Estimates, from a fitted model

Zn0.982Cr2.006Al0.004O3.97S0.03 features an ML-estimated highest optical phonon frequency of 660 cm⁻¹.

EuZn2Bi2 features an ML-estimated lattice component of the thermal conductivity of 1.94 W m⁻¹ K⁻¹.